compound, method, remark, n-type Schottky barrier height [eV]
MoP(10-10) (P-6m2)/SnO2(101) (P42/mnm) Schottky contact, ML-r2SCAN+rVV10 with HSE06 band edges, this method failed a lab check, -0.10
V3Pt/Ga2AsSb(110), ML-r2SCAN with HSE06 band edges, this method failed a lab check, 0.12